Machine-learning estimates, not calculations

When a complex of nitrogen at an oxygen site and interstitial copper in C-type Sc2O3 is calculated with surrogate HSE06, the binding energy (positive if they attract) (N_O(+4) + Cu_i(+2) → N_O–Cu_i(+6)) is -1.74 eV. We ran surrogate HSE06 on Te at a site normally held by O as a nearest neighbour of Sn on the Hf sublattice in monoclinic HfO2 (remark: shallow levels aren't counted) and found that its +2/0 thermodynamic level (from VBM) is 1.89 eV. We ran ML-estimated HSE06 on diffusing Re interstitials, q = +3 in SiO2 (α-quartz) and found that its activation energy for migration is 1.25 eV. We ran estimated HSE06 on the As_N-V_N pair in β-Si3N4 in P63/m and found that its energy released by the reaction As_N(0) + v_N(-3) → As_N–v_N(-3) is 1.73 eV. When the nearest-neighbour configuration of Cd substituting for La and Zn at a site normally held by La in rhombohedral perovskite LaAlO3 is calculated with ML-predicted HSE06, the complex binding energy, Cd_La(-1) + Zn_La(-3) → Cd_La–Zn_La(-4) is -0.1 eV. When one Zr atom in place of a host Al atom directly beside Se occupying one N site in wurtzite AlN in P63mc is calculated with estimated HSE06 (remark: shallow levels aren't counted), the CBM-referenced depth of ε(+2/+1) is 2.04 eV. We ran ML-HSE06 on the interstitial W atom with charge 0 in zinc-blende GaP and found that its migration enthalpy is 1.46 eV. We ran estimated HSE06 on the Ga_Hf-In_Hf complex in Hf0.5Zr0.5O2 in hafnia's polar orthorhombic form, with Hf and Zr in alternate (001) planes (remark: shallow levels aren't counted) and found that its +1/0 charge-state transition energy above the VBM is 0.58 eV. When the C_As-Cl_As complex in cubic BAs in F-43m is calculated with surrogate HSE06, the binding energy (positive if they attract) (C_As(-1) + Cl_As(+1) → C_As–Cl_As(0)) is 0.78 eV. When lanthanum at a zinc site paired with a V_O vacancy in B4 ZnO is calculated with ML-predicted HSE06 (remark: shallow levels aren't counted), the E(+3/+1) − E_VBM is 1.12 eV. When Nb migration by the interstitial mechanism in Al2O3 in C2/m (θ-phase, charge 0) is calculated with estimated r2SCAN, the migration energy is 0.47 eV. We ran ML-predicted HSE06 on the interstitial Se atom in charge state 0 in Y2O3 in Ia-3 (bixbyite) and found that its migration barrier is 1.17 eV. We ran ML-estimated HSE06 on a nearest-neighbor pair of Zn in place of one Zr atom and Si on the O site in baddeleyite (ZrO2) and found that its pair binding energy for a Fermi level at the host's own trapped hole's level is 2.23 eV. We ran ML-predicted HSE06 on an extra O atom between lattice sites directly beside F occupying one O site in bixbyite In2O3 in Ia-3 and found that its binding energy for E_F pinned at the host's own trapped hole's level is -0.87 eV. We ran estimated HSE06 on the C_O-V_Si complex in zircon, ZrSiO4 (remark: shallow levels aren't counted) and found that its transition level below conduction band (+4/+3) is 4.79 eV. When the H_i defect and C at an interstitial site on neighbouring sites in Si2N2O in Cmc21 is calculated with ML-predicted HSE06 (remark: shallow levels aren't counted), the +3/+2 ionization level above the VBM is 0.19 eV. When vacancy-assisted Au on Ag sites (with V_Ag) in fcc Ag is calculated with estimated r2SCAN, the migration enthalpy is 0.7 eV. When the 0 state of Pt atom at an interstitial site in rock-salt MgO is calculated with estimated r2SCAN, the rate-limiting migration barrier is 0.88 eV. We ran ML-HSE06 on selenium migration by the interstitial mechanism in AlAs in F-43m (zinc-blende, charge 0) and found that its migration barrier is 1.24 eV. We ran ML-estimated HSE06 on S on Ge's site next to a vacancy of Ge in SiGe, ordered as zinc blende (the real alloy is random) and found that its binding energy (positive if they attract) (S_Ge(+1) + v_Ge(-1) → S_Ge–v_Ge(0)) is 1.75 eV. We ran ML-predicted HSE06 hybrid DFT on Te on Si's site next to interstitial vanadium (V, which isn't a vacancy) in diamond cubic Si in Fd-3m and found that its binding energy (positive if they attract) (Fermi level at mid-gap) is 0.44 eV. When a complex of substitutional Sn on the Ga site and Sc on the Ga sublattice at nearest-neighbour separation in β-Ga2O3 is calculated with surrogate HSE06, the binding energy (positive if they attract) (Sc_Ga(0) + Sn_Ga(+1) → Sc_Ga–Sn_Ga(+1)) is 0 eV. When I occupying one O site next to Si substituting for O in quartz-type GeO2 is calculated with ML-estimated HSE06 (remark: shallow levels aren't counted), the E(+3/+2) − E_VBM is 1.96 eV. When substitutional Sn on the B site and Ba occupying one B site on neighbouring sites in h-BN in P63/mmc is calculated with estimated HSE06, the binding energy evaluated at the conduction band's bottom is -1.29 eV. When the +3 state of La in interstitial configuration in fluorite CaF2 is calculated with surrogate r2SCAN, the hopping barrier for long-range diffusion is 3.03 eV. When Sn substituting for C immediately neighbouring a single O interstitial in 4H-SiC is calculated with ML-estimated HSE06, the binding energy with pair and constituents neutral is 0.35 eV. When substitutional Sb on the Zn site and a single B atom replacing Zn side by side in cubic ZnTe is calculated with ML-estimated HSE06 (remark: shallow levels aren't counted), the depth of the +2/+1 level below the CBM is 1.29 eV. We ran ML-predicted HSE06 on C on O's site next to Y on Ti's site in rutile TiO2 in P42/mnm and found that its pair binding energy (C_O(+6) + Y_Ti(-1) → C_O–Y_Ti(+5)) is 0.53 eV. We ran ML-predicted HSE06 on substitutional silver on the zinc sublattice next to boron in place of one zinc atom in zinc-blende ZnS and found that its binding energy of the +1 complex is 0.38 eV. We ran ML-predicted HSE on Sr on Ga's site next to interstitial vanadium (V, which isn't a vacancy) in wurtzite GaN in P63mc (remark: shallow levels aren't counted) and found that its transition level above valence band (+2/+1) is 1.83 eV. When diffusion of interstitial vanadium in zinc-blende InP (q = +2) is calculated with ML-estimated r²SCAN, the migration barrier is 1.38 eV. We ran ML-estimated HSE06 on an As atom occupying a C site next to a Co atom at an interstitial site in diamond (C) and found that its binding energy for all-neutral constituents is 2.36 eV.